1. Al$_{6}$AsP$_{5}$ (space group Cm): ML-r2SCAN electronic contribution to the dielectric constant from r2SCAN 7.45
2. Sb–Te glass (74 at.% Sb and 26 at.% Te): ML-r2SCAN+rVV10 (remark: a learned potential made the glass) gravimetric density 6.10 g cm⁻³